According to ML-r²SCAN, orthorhombic Nb2YSi4 (space group Immm, #71) has an incompressibility of 149 GPa.